Surrogate-model predictions

monoclinic MoO2 (100)/MgAl2O4 (111) stack by estimated r2SCAN+rVV10 (remark: this method failed a lab check: work of separation) → work of separation per unit area 1.98 J m-2
Fm-3m LaH2(111) on P-3m1 Nd2O2S(0001) by estimated r2SCAN+rVV10 (remark: this method failed a lab check: work of separation) → work of separation per unit area 1.57 J m-2
P213 CoSi(100) on Fm-3m K2O(110) by estimated r2SCAN+rVV10 (remark: this method failed a lab check: work of separation) → work of separation per unit area 1.27 J m-2
Ni (111)/BaNb4O6 (001) stack by estimated r2SCAN+rVV10 → work of separation per unit area 1.87 J m-2
MnPt (001)/Li (100) stack by estimated r2SCAN+rVV10 → work of separation per unit area 2.76 J m-2
P-3m1 CaMg2Sb2(0001) on I4/mmm Sr2TiO4(001) by estimated r2SCAN+rVV10 → work of separation per unit area 1.2 J m-2
Pmmn Cu3Al(100) on P3121 Se(10-10) by estimated r2SCAN+rVV10 (remark: this method failed a lab check: work of separation) → work of separation per unit area 1.26 J m-2
K (111)/YSi (010) stack by estimated r2SCAN+rVV10 → work of separation per unit area 0.5 J m-2
Y5Si3 (10-10)/LaMg2 (110) stack by estimated r2SCAN+rVV10 → work of separation per unit area 2.37 J m-2
IrGe (011)/LuRh2 (100) stack by estimated r2SCAN+rVV10 → work of separation per unit area 3.2 J m-2
Nb2AlC (0001)/Si (111) stack by estimated r2SCAN+rVV10 (remark: this method failed a lab check: work of separation) → work of separation per unit area 3.78 J m-2
Th (111)/BaMg2Sb2 (10-11) stack by estimated r2SCAN+rVV10 (remark: this method failed a lab check: work of separation) → work of separation per unit area 1.06 J m-2
tetragonal YSi2 (001)/AlInP2 (100) [zincblende (110)] stack by estimated r2SCAN+rVV10 (remark: this method failed a lab check: work of separation) → work of separation per unit area 1.03 J m-2
P-6m2 NbN(10-10) on Pm-3m TiIr3(110) by estimated r2SCAN+rVV10 → work of separation per unit area 3.06 J m-2
CoGe2 (111)/CaMg2Sb2 (0001) stack by estimated r2SCAN+rVV10 (remark: this method failed a lab check: work of separation) → work of separation per unit area 0.97 J m-2
BP (100)/Ag2SiO3 (001) stack by estimated r2SCAN+rVV10 → work of separation per unit area 3.03 J m-2
CaF2 (110)/Sr3V2O8 (01-12) stack by estimated r2SCAN+rVV10 → work of separation per unit area 1.05 J m-2
Bi (01-12)/Rh (111) stack by estimated r2SCAN+rVV10 → work of separation per unit area 2.58 J m-2
interface between Al (001) and Li3PO4 (110) by estimated r2SCAN+rVV10 (remark: this method failed a lab check: a work of adhesion's change between two substrates) → interface separation energy 0.36 J m-2
Al (111)/AlP (111)A stack by estimated r2SCAN+rVV10 (remark: this method failed a lab check: work of separation) → work of separation per unit area 1.4 J m-2
NbIr (101)/Xe (111) stack by estimated r2SCAN+rVV10 (remark: this method failed a lab check: work of separation) → work of separation per unit area 0.28 J m-2
AgMg(110) on Ta-ended Ta2B(001) (CuAl2 structure) by estimated r2SCAN+rVV10 (remark: this method has passed no lab check, and failed one on pairs that react) → interface separation energy 2.81 J m-2
PtS (101)/rhombohedral GeTe (11-20) stack by estimated r2SCAN+rVV10 → work of separation per unit area 0.87 J m-2
SrSn (010)/Pd4S (100) stack by estimated r2SCAN+rVV10 → work of separation per unit area 2.26 J m-2